Surrogate-model predictions

tetragonal PbF4(001) on cubic HfO2(111); surrogate r2SCAN+rVV10; ideal work of separation 0.69 J/m²
Im-3m Ta(100) on Pnma SrH2(001); surrogate r2SCAN+rVV10 (remark: this method failed a lab check: work of separation); ideal work of separation 1.62 J/m²
hexagonal Zr5Si3(10-10) on orthorhombic AlGaN2(100) [wurtzite (11-20)]; surrogate r2SCAN+rVV10 (remark: this method failed a lab check: work of separation); ideal work of separation 3.02 J/m²
monoclinic MoO2(10-1) on A15 Cr3Si(111); surrogate r2SCAN+rVV10; ideal work of separation 3.12 J/m²
Pm-3n Mo3Si(100) on Pnnm FeP2(010); surrogate r2SCAN+rVV10 (remark: this method failed a lab check: work of separation); ideal work of separation 3.61 J/m²
rhombohedral GeSb2Te4(0001) on trigonal HfSe2(0001); surrogate r2SCAN+rVV10; ideal work of separation 0.23 J/m²
tetragonal ZrS(001) on L21 Co2FeAl(100); surrogate r2SCAN+rVV10; ideal work of separation 2.08 J/m²
P63/mmc Ti3SiC2(0001) on I4/mmm La2BiO2(103); surrogate r2SCAN+rVV10; ideal work of separation 2.53 J/m²
hexagonal CrSb(10-10) on kagome CoSn(10-10); surrogate r2SCAN+rVV10; ideal work of separation 3.04 J/m²
hexagonal Pt2B(0001) on cubic LaRh2(110); surrogate r2SCAN+rVV10; ideal work of separation 3.4 J/m²
cubic LaPd3(100) on tetragonal PdHg(101); surrogate r2SCAN+rVV10; ideal work of separation 2.57 J/m²
fcc Au(100) on α-Zn2SiO4(11-20); surrogate r2SCAN+rVV10 (remark: this method failed a lab check: work of separation); ideal work of separation 1.09 J/m²
TiO2(100) [P42/mnm] on monoclinic NdS2(100); surrogate r2SCAN+rVV10; ideal work of separation 0.66 J/m²
tetragonal Ba2ZnN2(001) on monoclinic Ba2ZnO3(001); surrogate r2SCAN+rVV10; ideal work of separation 0.77 J/m²
AgMg(110)/MoSi2(110) stack; surrogate r2SCAN+rVV10 (remark: this method has passed no lab check, and failed one on pairs that react); ideal work of separation 2.2 J/m²
Ta(110) on LiGaO2(100) (β-NaFeO2 structure); surrogate r2SCAN+rVV10 (remark: this method failed a lab check: a work of adhesion's change between two substrates); ideal work of separation 2.56 J/m²
F-43m AgI(110) on P42/mnm MgF2(110); surrogate r2SCAN+rVV10; ideal work of separation 0.38 J/m²
bcc K(100) on cubic LaSn3(100); surrogate r2SCAN+rVV10; ideal work of separation 0.91 J/m²
B20 PdGa(111) on hexagonal WSe2(0001); surrogate r2SCAN+rVV10 (remark: this method failed a lab check: work of separation); ideal work of separation 0.87 J/m²
Nb(110)/C49-type TiSi2(111) stack; surrogate r2SCAN+rVV10 (remark: this method has passed no lab check, and failed one on pairs that react); ideal work of separation 3.67 J/m²
rock-salt NdSb(100) on tetragonal Hf3Si2(100); surrogate r2SCAN+rVV10; ideal work of separation 1.89 J/m²
Cmmm Ta5B6(010) on Cmcm ZrGe2(021); surrogate r2SCAN+rVV10; ideal work of separation 3.2 J/m²
hexagonal Pt2Si3(0001) on rhombohedral RbLaO2(0001); surrogate r2SCAN+rVV10 (remark: this method failed a lab check: work of separation); ideal work of separation 0.46 J/m²
cubic MgPd(100) on tetragonal Bi2OS2(001); surrogate r2SCAN+rVV10 (remark: this method failed a lab check: work of separation); ideal work of separation 1.18 J/m²